ML-r²SCAN with HSE06 band edges gives HfNi2Ga on β-Ga2O3(010) (remark: this method failed a lab check) an electron barrier height of 0.22 eV.